amorphous cobalt-iron-tantalum-boron (50 at.% Co, 28 at.% Fe, 14 at.% Ta and 8 at.% B) by ML-DFT (r2SCAN) (remark: a learned potential made the glass) → mass density 10.12 g/cc
SnO(001) on Sb2Te3(0001) by ML-r2SCAN+rVV10 with HSE06 band edges → VBM of the film relative to the substrate 0.27 eV